Surrogate-model predictions

We ran ML-r²SCAN+rVV10 on WO3(001) grown on cubic SrZrO3(100) and found that its work of separation is 0.5 J/m².